Properties predicted by machine learning

We ran ML-r²SCAN+rVV10 on the (012) surface of K2PbCdBr2Cl4 (space group P21/c) and found that its surface energy is 0.29 J/m². When the (001) surface plane of Sr₂PtO₄ (space group I4₁/acd) is calculated with ML-DFT-r2SCAN, the surface energy is 0.71 J/m². We ran ML-DFT-r2SCAN on the (01-15) surface plane of Ca₁₂YAlTl₆Te₁₈ (space group P3m1) and found that its surface energy is 0.37 J/m². We ran ML-DFT-r2SCAN on the (110) surface plane of AgBi₂InS₅ (space group Cmc2₁) and found that its surface energy is 0.35 J/m².